Estimated by a model fitted to DFT

monoclinic HfO2 [P21/c], W on Hf's site next to interstitial Cu by ML-predicted HSE06 (remark: shallow levels aren't counted) -> transition level above valence band (+1/0) 4.42 eV